Machine-learning estimates, not calculations

* Y2SiO5(11-1)/SnSe(100) (Pnma) interface: ML-estimated r2SCAN+rVV10 ideal work of separation (W_sep) 0.58 J/m2
* Na2S5(110)/SnO2(100) interface: ML-estimated r2SCAN+rVV10 ideal work of separation (W_sep) 0.56 J/m2